Estimated by a model fitted to DFT

We ran ML-predicted HSE06 on Cu in place of one Zr atom paired with interstitial Mn in HfZrO4 (space group Pc) (an ordered alloy) (remark: shallow levels aren't counted) and found that its position of the -3/-4 level above the VBM is 5.13 eV.